Rough figures, taken from calculations and perturbed at random

Si, gold-hydrogen pair (Au_Si–H_i) / approximate HSE06 / binding energy Eb for EF at the VBM (energy released on pairing) 0.68 eV
h-BN in P63/mmc, C on B's site next to Si on B's site / approximate HSE06 / binding energy Eb for neutral defects (energy released on pairing) 1.17 eV
hexagonal La2O3, silicon-yttrium pair (SiLa–YLa) / approximate HSE06 / binding energy Eb for neutral defects (energy released on pairing) 0.24 eV
beta-Si3N4, carbon-magnesium pair (CSi–MgSi) / approximate HSE06 (remark: the host may rearrange around C_Si–Mg_Si(+1)) / charge-state transition level (+1/0) referenced to the VBM 0.62 eV
HfZrO4 in Pc, N on O's site next to Ti on Hf's site, an ordered alloy / approximate HSE06 / binding energy Eb for N_O (q = -1) + Ti_Hf (q = 0) → (N_O-Ti_Hf) (q = -1) (energy released on pairing) -0.17 eV
low quartz (SiO2), magnesium-magnesium pair (MgSi–MgSi) / approximate HSE06 (remark: Mg_Si–Mg_Si can rearrange into a lower defect) / acceptor ionization energy (0/-1) 2.8 eV
ordered zinc-blende In0.5Ga0.5As, molybdenum diffusing interstitially, q = +2, unpaired electrons: 2 / approximate r²SCAN (remark: The search reached its limit of time before it had tried every likely hop, so a lower path is likelier than usual; If the spin changes on the way, to 4 unpaired electrons, the barrier in r2SCAN could be as low as 0.62 eV; If the spin changes on the way, to 4 unpaired electrons, the barrier in HSE06 could be as low as 0.62 eV) / (0 0 1) in-plane migration barrier 0.42 eV
2H-WSe2, substitutional chlorine impurity at the selenium site (ClSe) / approximate HSE06 (remark: at or just beyond a band edge in HSE06) / charge-state transition level (0/-1) under the CBM 0.12 eV
polar orthorhombic HfO2 in Pca21, #29, lanthanum-scandium pair (LaHf–ScHf) / approximate HSE06 (remark: the host may rearrange around La_Hf–Sc_Hf(+2); the host may rearrange around La_Hf(+1); the host may rearrange around Sc_Hf(+1)) / binding energy Eb for La_Hf (q = +1) + Sc_Hf (q = +1) → (La_Hf-Sc_Hf) (q = +2) (energy released on pairing) 1.15 eV
zinc-blende CdTe in F-43m, Ga on Cd's site next to Ga on Cd's site / approximate HSE06 / binding energy Eb for Ga_Cd (q = +1) + Ga_Cd (q = +1) → (Ga_Cd-Ga_Cd) (q = +2) (energy released on pairing) -0.67 eV
cubic Sc2O3 in Ia-3, N on O's site next to interstitial H / approximate HSE06 / charge-state transition level (0/-2) referenced to the VBM 4.69 eV
rutile TiO2 in P42/mnm, #136, magnesium-niobium pair (MgTi–NbTi) / approximate HSE06 (remark: sensitive to the host's soft mode) / binding energy Eb for neutral defects (energy released on pairing) 2.73 eV
4H-SiC in P63mc, P on C's site next to Sc on Si's site / approximate HSE06 / binding energy Eb for EF at the CBM (energy released on pairing) 0.8 eV
α-quartz GeO2, hafnium-hafnium pair (HfGe–HfGe) / approximate HSE06 / charge-state transition level (+1/0) referenced to the VBM 0.95 eV
HfSiO4 in I41/amd, #141, titanium-vacancy pair (TiHf–VO) / approximate HSE06 / binding energy Eb for Ti_Hf (q = -1) + Vac_O (q = 0) → (Ti_Hf-Vac_O) (q = -1) (energy released on pairing) 0.23 eV
monoclinic ZrO2 in P21/c, #14, lanthanum-niobium pair (LaZr–NbZr) / approximate HSE06 / binding energy Eb for La_Zr (q = -1) + Nb_Zr (q = +1) → (La_Zr-Nb_Zr) (q = 0) (energy released on pairing) 0.35 eV
sapphire (Al2O3), germanium-lanthanum pair (GeAl–LaAl) / approximate HSE06 (remark: some electrons of Ge_Al–La_Al(-3) may be the host's own) / charge-state transition level (-1/-3) referenced to the VBM 7.07 eV
ordered crystalline InGaZnO4, fluorine diffusing interstitially, q = -1 / approximate r²SCAN / E_mig along [0 1 0] 1.5 eV
wurtzite AlN in P63mc, B on Al's site next to Si on Al's site / approximate HSE06 / binding energy Eb for neutral defects (energy released on pairing) 0.42 eV
rhombohedral LaAlO3 in R-3c, #167, silicon-silicon pair (SiAl–SiAl) / approximate HSE06 / binding energy Eb for EF at midgap (energy released on pairing) -0.09 eV
2H-WS2 in P63/mmc, #194, oxygen-rhenium pair (OS–ReW) / approximate HSE06 / charge-state transition level (+1/0) referenced to the VBM 1.12 eV
tetragonal SrTiO3, vacancy-vacancy pair (VO–VSr) / approximate HSE06 (remark: sensitive to the host's soft mode; the perfect host can distort, which the reference lacks) / binding energy Eb for EF at the CBM (energy released on pairing) 0.13 eV
diamond-cubic C, germanium diffusing interstitially, q = 0, unpaired electrons: 2 / approximate r²SCAN (remark: If the spin changes on the way, to 0 unpaired electrons, the barrier in r2SCAN could be as low as 7.22 eV, or lower if opposite spins part; If the spin changes on the way, to 0 unpaired electrons, the barrier in HSE06 could be as low as 7.20 eV, or lower if opposite spins part) / Em (3D) 7.74 eV
MgO, lithium-scandium pair (LiMg–ScMg) / approximate HSE06 / binding energy Eb for EF at midgap (energy released on pairing) 0.58 eV
beta-Ga2O3, calcium-zinc pair (CaGa–ZnGa) / approximate HSE06 / binding energy Eb for Ca_Ga (q = -1) + Zn_Ga (q = -1) → (Ca_Ga-Zn_Ga) (q = -2) (energy released on pairing) -0.16 eV
ZnO, lithium-magnesium pair (LiZn–MgZn) / approximate HSE06 (remark: a level of Li_Zn(0) may be missing; Li_Zn probably holds its hole too weakly here) / binding energy Eb for EF at the VBM (energy released on pairing) 0.03 eV
Si2N2O in Cmc21, #36, nitrogen-vacancy pair (NO–VO) / approximate HSE06 / binding energy Eb for N_O (q = -1) + Vac_O (q = 0) → (N_O-Vac_O) (q = -1) (energy released on pairing) -0.16 eV
GaSb, tellurium-vacancy pair (TeSb–VSb) / approximate HSE06 (remark: Te_Sb–v_Sb can rearrange into a lower defect; v_Sb(-1) can rearrange into a lower defect; v_Sb can rearrange into a lower defect) / binding energy Eb for EF at the CBM (energy released on pairing) 0.82 eV
GaAs in F-43m, Si migration by the vacancy mechanism, zinc-blende, on Ga's site, paired with a vacancy of Ga, charge -2 / approximate r²SCAN / Em (3D) 2.58 eV
GaN, cadmium-fluorine pair (Cd_Ga–F_i) / approximate HSE06 (remark: Cd_Ga–F_i(+1) can rearrange into a lower defect; Cd_Ga–F_i can rearrange into a lower defect; F_i can rearrange into a lower defect) / binding energy Eb for Cd_Ga (q = 0) + F_i (q = +1) → (Cd_Ga-F_i) (q = +1) (energy released on pairing) 0.45 eV
wurtzite BeO, Vac_O-mediated N_O diffusion, q = -1 / approximate HSE06 (remark: At the highest saddle the closed shell isn't the lowest electronic state) / (0 0 1) in-plane migration barrier 5.94 eV
c-In2O3, zirconium-vacancy pair (ZrIn–VO) / approximate HSE06 / binding energy Eb for Zr_In (q = +1) + Vac_O (q = +1) → (Zr_In-Vac_O) (q = +2) (energy released on pairing) -0.49 eV